{"compound": "1L-InSe supported on Cu(110)", "method": "ML-r2SCAN+rVV10", "unrelaxed work of separation [J/m²]": 0.86}
{"compound": "amorphous Si56Sn37S7 oxide", "method": "ML-r2SCAN+rVV10", "remark": "a learned potential made the glass", "density [g/cm³]": 3.65}